A fitted model's guesses (not simulated directly)

When MgSnSe2 (Pmma) is calculated with ML-r2SCAN+rVV10, the G is 21.9 GPa.
We ran ML-r2SCAN+rVV10 on monoclinic Ba8HfNbSb4Zn2 (C2) and found that its G is 14.1 GPa.
When cubic Ca3Co4Si4 (I-43m) is calculated with ML-r2SCAN, the G is 64 GPa.
We ran ML-r2SCAN+rVV10 on monoclinic IrPoSSe3 (C2/m) and found that its G is 25.2 GPa.
When monoclinic BaCl6LiMoZn (P21/m) is calculated with ML-r2SCAN, the G is 10.2 GPa.
When Sr2CaAg (Pnma) is calculated with ML-r2SCAN, the G is 8.7 GPa.
We ran ML-r2SCAN+U on Mn3NiCr8O16 (Cm) and found that its G is 71 GPa.
When monoclinic Ca2Ti2Y3 (C2/m) is calculated with ML-r2SCAN, the G is 19.6 GPa.
We ran ML-r2SCAN on cubic GaHf6Pt (Pm-3) and found that its G is 53 GPa.
When triclinic C16H8I2Cu2N4O2 (P-1) is calculated with ML-r2SCAN+rVV10, the G is 6.7 GPa.
When orthorhombic Cr2Se6ZnZr (Imma) is calculated with ML-r2SCAN+rVV10, the G is 31.1 GPa.
When hexagonal Ti2Y (P63/mmc) is calculated with ML-r2SCAN, the G is 28.8 GPa.